Estimates for ideal, clean interfaces

* Fdd2 Au2O3(010) on Pnma GeSe(001): ML-r2SCAN+rVV10 work of separation 1.73 J/m²
* Fm-3m Pt(110) on P4/mbm Ta3B2(110): ML-r2SCAN+rVV10 work of separation 5.79 J/m²